Approximate values from a learned model for real and hypothetical materials

Crystal, Symmetry, Method, Crystallographic density D_x [g/cc]
YZnSi2, P4/nmm, ML-DFT-r2SCAN, 4.71
As1 Sc6 Se3 Si2, C2/m, ML-DFT-r2SCAN, 4.30
Cr3 S3 Se2 Te1, I-4m2, ML-DFT-r2SCAN, 4.81
KZn4SbTe3O16, P2/m, ML-DFT-PBEsol, 5.54
Sc2CuGa3, P-4m2, ML-DFT-r2SCAN, 5.80
SrInIO6, P312, ML-DFT-r2SCAN, 5.29
Cs2 Np1 O6 Sr2, C2/m, ML-DFT-r2SCAN, 5.50
Ga1 Ge1 P1, Imm2, ML-r2SCAN+rVV10, 4.56
CsSr2LaRu4Ir4Si4Sb4, P4/mmm, ML-DFT-r2SCAN, 8.31
Ba5 Te6, Fdd2, ML-r2SCAN+rVV10, 5.12
Ca7 Fe8 O16 Pd1, P1, ML-r2SCANh, 4.66
Au1 Ca2 Si2 Zn1, P-6m2, ML-DFT-r2SCAN, 5.04